# Properties predicted by machine learning

[ML-DFT-r2SCAN] SnInAl₄N₂ in C2/m, No. 12: P-wave velocity VP = 5.39 km s⁻¹
[ML-DFT-r2SCAN] K₁₂SiGe₂O₁₂ in C2/c, No. 15: P-wave velocity VP = 4.93 km s⁻¹